- TiZr4HfSi4 [P4/m, No. 83]: ML-DFT (r2SCAN) resistivity at 300 K 52 μΩ cm
- non-crystalline SrAlGeOx (Sr:Al:Ge = 75:15:10): ML-r2SCAN with HSE06's shift (remark: a learned potential made the glass; this method failed a lab check) estimated Tauc gap 4.20 eV